Compound & Symmetry & System & Functional & Remark & Result \\
\hline
interface between Ca(111) and TiSi(110) (FeB type) & - & - & ML-r2SCAN+rVV10 & this method failed a lab check & ideal work of separation (W$_{sep}$) 1.8 J/m2 \\
YRh on CdSe(0001) & - & - & ML-r2SCAN with HSE06 band edges & this method failed a lab check & n-type barrier height -0.5 eV \\
C3H7MnNO7 & P21 & - & ML-r2SCAN+U and HSE06 & - & ε$_{inf}$ 2.4 \\
F$\bar{4}$3m CdS(110)/R$\bar{3}$ MgTiO$_{3}$(01$\bar{1}$2) stack & - & - & ML-r2SCAN+rVV10 with HSE06 band edges & - & VBO (CdS relative to MgTiO$_{3}$) 1.7 eV \\
rhombohedral RbBe$_{2}$(BO$_{3}$)F$_{2}$ (RBBF) & No. 167 & at T = 300 K & ML-r²SCAN & - & isotope-pure lattice thermal conductivity (LTC) 3 W m⁻¹ K⁻¹ \\
GaN/In$_{0.6}$Ta$_{0.4}$O$_{2.2}$ interface & - & - & ML-r2SCAN with hybrid band edges & a learned potential made the glass; this method failed a lab check & CBO (In$_{0.6}$Ta$_{0.4}$O$_{2.2}$ minus GaN) 0.0 eV \\
orthorhombic Ca$_{3}$Ta$_{2}$S$_{8}$ & No. 55 & V$_\text{S}^{×}$ defect, in the sulfur-rich limit & ML-r²SCAN & - & formation energy 2.9 eV \\
amorphous silicon yttrium aluminum oxynitride (Y/(Si+Y+Al) = 0.26, Al/(Si+Y+Al) = 0.04, N/(N+O) = 0.4) & - & - & ML-r2SCAN with HSE06's shift & a learned potential made the glass; this method failed a lab check & predicted Tauc optical gap 4.8 eV \\
triclinic Sr$_{5}$Ba$_{5}$P$_{2}$N$_{2}$O$_{4}$ & No. 1 & - & ML-r2SCAN+rVV10 & - & predicted band-gap energy 1.0 eV \\
MoAl$_{5}$ on top of AlN(0001) & - & - & ML-r2SCAN with HSE06 band edges & this method failed a lab check & n-type barrier height 2.6 eV \\
Sc2ZrInN & P4/mmm & - & ML-r²SCAN & - & shear modulus of elasticity 83 GPa \\
PtAl$_{2}$ on top of O-terminated diamond(110) & - & - & ML-r²SCAN & - & interface energy -3.0 J/m2 \\